Estimates, from a fitted model

For each compound: ML-estimated band gap [eV]; ML-estimated incompressibility [GPa]; ML-estimated melting point [K]
Cu2CdSn0.1Ge0.9S4 [I-4] = 1.88 76 1200
VZnBiO5 = 2.47 63 1200
Ta2BaAs2O9 [Cmc21] = 3.75 68 1500
PbAg8O6 [R-3] = 1.00 92 1000
Pb2SnO4 [Pbam] = 2.67 66 1200
PdRb2N2 = 1.26 30.8 880
TiCdS3 = 1.15 71 1200
Sm3CsF10 = 9.56 65 1300
Mg0.3Cd0.7Se = 2.46 51 1400
Zn0.96Cd0.04Se = 2.60 63 1700
Na0.95Rb0.05V2O5 [Pmmn] = 0.85 55 1200
LaNaSe4 = 1.68 36.3 1100
K1.6Rb0.4PdBr4 = 1.71 12.9 740
YbBr2.95Cl0.05 = 3.30 17.2 1000
SnZnAg2Te4 = 0.78 39.4 960
S0.2Ag3IO0.8 = 1.12 49.5 920
CaZn1.95Cd0.05N2 = 1.86 127 1600
K0.5Li1.5Cu0.925Fe0.05O2 = 1.84 62 1200
TmInO3 = 3.75 168 2300
Ga4B3H9O15 = 5.51 59 860
Rb0.98Cs0.02I = 5.91 11.2 900
Sc0.75Cr0.25SBr = 1.73 26.3 1400
LiMgAs0.96P0.04 = 1.48 46.8 1500
Fe2Ge3O3 = 0.87 101 1300
Pb0.97Fe0.03O = 2.01 29.2 1100
AlGdSe3 = 2.29 53 1400
Cd9LaBa3Sb6P3 = 0.43 44.6 1200
MgK2SiSe4 = 3.28 22.8 1100
Li3.88Ag0.12V2O7 = 2.61 57 1000
FeI2.85Br0.15O9 = 2.21 47.3 760
CuSb4Ir2Se6S4 = 0.81 44.1 970
Tl3YO3 = 2.13 36.7 1100